These calculated values have been blurred a little, so none is exact

Formula & System & Functional & Remark & 3D migration energy barrier Em [eV] \\
\hline
garnet YAG & Zr(i) migration, +4 charge state & approximate DFT (r2SCAN) & In r2SCAN a form with the displaced host atom further from the guest, or the host further rearranged, lies up to 0.2 eV below the lowest compact form & 2.23 \\